Formula; Space group; Functional; Remark; Result
GaInAg₂Ba; Imm2; ML-r²SCAN; -; shear elastic modulus 17.6 GPa
hexagonal AuSn(101̄1)/sillenite-type bismuth silicon oxide (110) contact; -; ML-r2SCAN+rVV10 with HSE06 band edges; this method failed a lab check; n-type Schottky barrier 1.07 eV